Estimated by a model fitted to DFT

With estimated HSE06, we obtain for Al on Hf's site next to interstitial K in HfZrO4 (Pc) (an ordered alloy) (remark: shallow levels aren't counted) an E(0/+) - E_VBM of 0.79 eV.
Calculations on a complex of P on the Si site and the Si vacancy in 4H-SiC (P6_3mc, #186) with ML-predicted HSE06 (remark: shallow levels aren't counted) yield an E(2−/−) - E_VBM of 2.32 eV.
Calculations on a complex of Ba on the Hf site and a native Hf interstitial in monoclinic HfO2 (P2_1/c, #14) with ML-estimated HSE06 (remark: shallow levels aren't counted) yield an E(2+/4+) - E_VBM of 0.53 eV.
With ML-predicted HSE06, we obtain for a complex of Zn on the Si site and interstitial Li in α-quartz SiO2 (P3_221, #154) (remark: shallow levels aren't counted) an E(−/0) - E_VBM of 1.64 eV.
Calculations on a complex of Fe on the Al site and Zr on the Al site in w-AlN with ML-predicted HSE06 (remark: shallow levels aren't counted) yield an E(0/+) - E_VBM of 2.61 eV.
Calculations on a complex of interstitial Li and a native Si interstitial in diamond cubic Si (Fd-3m, #227) with estimated HSE06 (remark: shallow levels aren't counted) yield an E(+/3+) - E_VBM of 0.13 eV.